Estimates, from a fitted model

For each compound: ML-estimated band gap [eV]; ML-estimated volume per atom [Å³]; ML-estimated Debye temperature Θ_D [K]
AsCd3S4Cl 2.57 23.5 214
Ca1 Gd2 O6 Si1 6.38 12.57 458
BPd0.1N0.9 3.69 9.68 786
K4ZnP1.98N0.02 1.60 34.5 214
Cr2 Cu1 Ni1 S10 Sb2 0.61 19.37 300
CuBi(SiSe3)2 (P-31c) 1.14 24.4 191
Ca2 Mn1 Na1 O8 Re1 1.81 11.95 454
Fe2 I2 O5 Sr3 1.84 18.18 291
Ag1 Cs1 Sb1 Se3 1.53 31.6 135
Mn1 O14 Se2 Te2 Yb2 3.04 14.35 306
Cl1 S8 Sb3 Sr4 1.97 25.9 240
SmP0.96As0.04O4 7.54 12.08 488
In3 K3 S9 Sn1 Zr1 2.32 26.5 217
RuTe0.057S1.843 1.34 14.99 521
Hg2 K1 Nb1 O11 S3 3.33 15.55 248
Br6 Ca1 Cs2 Sn1 3.08 37.9 144